Estimates from a network trained on simulations for possibly hypothetical materials

[ML-DFT-r2SCAN] BaGa2Se4 (space group I-4, No. 82): isotopically pure average lattice thermal conductivity at 300 K (r2SCAN, BTE) = 1.44 W/(m K)
[ML-DFT-r2SCAN] Ag2TcBr6 (space group P-31m), temperature: 300: isotopically pure average lattice thermal conductivity at 300 K (r2SCAN, BTE) = 0.53 W/(m K)
[ML-DFT-r2SCAN] HgZnO2 (space group C2/m): isotopically pure average lattice thermal conductivity at 300 K (r2SCAN, BTE) = 10.6 W/(m K)
[ML-r2SCAN+rVV10] CsTl3Sn4S6 (space group P-1, No. 2): isotopically pure average lattice thermal conductivity at 300 K (r2SCAN, BTE) = 0.43 W/(m K)
[ML-r2SCAN+rVV10] ordered In0.2Ga0.8Sb (space group Imm2, No. 44): isotopically pure average lattice thermal conductivity at 300 K (r2SCAN, BTE) = 16.6 W/(m K)
[ML-DFT-r2SCAN] BaGdAlO7 (space group R3c, No. 161), temperature: 300: isotopically pure average lattice thermal conductivity at 300 K (r2SCAN, BTE) = 2.45 W/(m K)
[ML-DFT-r2SCAN] Cu8Si4Mo3SO8 (space group P63/mmc), at 300 K: phonon thermal conductivity of the isotopically pure crystal = 5.1 W/(m K)
[ML-DFT-r2SCAN] BeSe (space group F-43m), temperature: 300: isotopically pure average lattice thermal conductivity at 300 K (r2SCAN, BTE) = 168 W/(m K)
[ML-r2SCAN+U] BaNiPd3O8 (space group P212121, No. 19), for T = 300 K: phonon thermal conductivity of the isotopically pure crystal = 6.7 W/(m K)
[ML-r2SCAN+U] LaY3Ti4O12 (space group P1, No. 1), for T = 300 K: phonon thermal conductivity of the isotopically pure crystal = 3.9 W/(m K)
[ML-r2SCAN+rVV10] ordered Mg0.875Zn0.125Te (space group F-43m, No. 216): isotopically pure average lattice thermal conductivity at 300 K (r2SCAN, BTE) = 10.7 W/(m K)
[ML-r2SCAN+rVV10] LiAlGeS4 (space group I-4): isotopically pure average lattice thermal conductivity at 300 K (r2SCAN, BTE) = 8.7 W/(m K)
[ML-DFT-r2SCAN] CaZr(BO3)2 (space group R-3, No. 148), for T = 300 K: phonon thermal conductivity of the isotopically pure crystal = 7.1 W/(m K)
[ML-r2SCAN+rVV10] YAlSeS2 (space group Pnma, No. 62), for T = 300 K: phonon thermal conductivity of the isotopically pure crystal = 2.67 W/(m K)
[ML-r2SCAN+rVV10] Tl2HgSnTe4 (space group I-42m), temperature: 300: isotopically pure average lattice thermal conductivity at 300 K (r2SCAN, BTE) = 0.34 W/(m K)
[ML-r2SCAN+rVV10] Mg9Te6SeS2 (space group Cm), at 300 K: phonon thermal conductivity of the isotopically pure crystal = 6.5 W/(m K)